Compound  Functional  Remark  Separation work [J m-2]
Os(0001) on TiO2(101) (rutile structure)  ML-r²SCAN+rVV10  this method failed a lab check  1.67
Cu(111)–zircon-type HfSiO4(100) interface  ML-r²SCAN+rVV10  this method failed a lab check  0.83
Pb(001)–calcite-type MgCO3(10−14) interface  ML-r²SCAN+rVV10  this method failed a lab check  0.28
Ru(0001)–fluorite-type CdF2(111) interface  ML-r²SCAN+rVV10  this method failed a lab check  1.03
In(101)–Pt-terminated delafossite-type PtCoO2(0001) interface  ML-r²SCAN+rVV10  this method failed a lab check  4.05
Ni(111)–baryte-type BaSO4(100) interface  ML-r²SCAN+rVV10  this method failed a lab check  0.59
La(001) on NiSi(111) (MnP structure)  ML-r²SCAN+rVV10  this method failed a lab check  3.18
Al(001)–rock salt-type LiCl(110) interface  ML-r²SCAN+rVV10  this method failed a lab check  0.31
RuAl(110)–δ-MoN-type MoN(10−11) interface  ML-r²SCAN+rVV10  this method failed a lab check  3.81
Pb(001)–rock salt-type VC(001) interface  ML-r²SCAN+rVV10  this method failed a lab check  0.93
Tl(0001) on YF3(010) (β-YF3 structure)  ML-r²SCAN+rVV10  this method failed a lab check  0.28
Cu(001)–B-terminated CuAl2-type Mo2B(001) interface  ML-r²SCAN+rVV10  this method failed a lab check  3.66